Output of a DFT surrogate for real and hypothetical materials.

| Formula | Space group | Functional | Result |
|---|---|---|---|
| C22H24Hf2O8 | Pmc21 | ML-r2SCAN+rVV10 shifted to the HSE06 gap | direct absorption at 589 nm 0 per μm |
| magnesium tin telluride (MgSnTe2) | P21/m | ML-HSE06+D3 | volume 29 Å³/atom |
| Sr3WO6 | C2/m | ML-r2SCAN with spin–orbit coupling | conduction spin splitting 0 meV |
| HfMg8Zn14Ga2O27 | Cc | ML-r2SCAN shifted to the HSE06 gap | onset of direct absorption at 10 per μm 4.6 eV |
| YSi(001) deposited on LaRh(010), fit 2 | - | ML-r2SCAN+rVV10 | contact potential 0.4 eV |
| intermetallic Li2Mg3MnPt18 | Immm | ML-r²SCAN | absorption of a small sphere in water (700 to 1350 nm) 3.2 μm²/μm³ |
| Mg5Pt2Sn | I4/mmm | ML-r²SCAN | permittivity at 633 nm (ε2) 17 |
| scandium chromium fluoride (ScCrF5) | P4/nmm | ML-r2SCAN+U | distance to the next valence band of its spin 0.05 eV |